# Estimates from a network trained on simulations for known or invented materials (not calculations)

At the ML-HSE06+SOC level, the MgTe0.125S0.875/AlP0.25As0.75 heterojunction grown on Ge(001) (remark: this method failed a lab check) shows a valence band offset of the first layer with respect to the second layer of -1.15 eV.
At the ML-HSE06+SOC level, the ZnSe/Mg0.75Hg0.25S heterojunction grown on InP(001) (remark: this method failed a lab check) shows a valence band offset of the first layer with respect to the second layer of 0.91 eV.
At the ML-HSE06+SOC level, In0.4375Ga0.5625As/Al0.6875Ga0.3125As on InP(110) (remark: this method failed a lab check) shows a valence band offset of the first layer with respect to the second layer of 0.24 eV.
At the ML-HSE06+SOC level, the Ga0.9375In0.0625As/GaP0.875As0.125 heterojunction grown on GaP(001) (remark: this method failed a lab check) shows a valence band offset of the first layer with respect to the second layer of 0.65 eV.
At the ML-HSE06+SOC level, In0.125Al0.8125Ga0.0625P/In0.625Al0.375As on InAs(001) (remark: this method failed a lab check) shows a valence band offset of the first layer with respect to the second layer of -0.19 eV.
At the ML-HSE06+SOC level, the Hg0.25Mg0.75S0.375Se0.3125Te0.3125/Ga0.375Al0.625Sb heterojunction grown on GaSb(001) (remark: this method failed a lab check) shows a valence band offset of the first layer with respect to the second layer of -1.30 eV.
At the ML-HSE06+SOC level, the Mg0.8125Zn0.1875S/In0.875Al0.125As0.375P0.625 heterojunction grown on InP(001) (remark: this method failed a lab check) shows a valence band offset of the first layer with respect to the second layer of -1.72 eV.
According to ML-HSE06+SOC, the Al0.5In0.5As/GaSb heterojunction grown on GaAs0.25Sb0.75(001) (remark: this method failed a lab check) has a valence band offset of the first layer with respect to the second layer of -0.93 eV.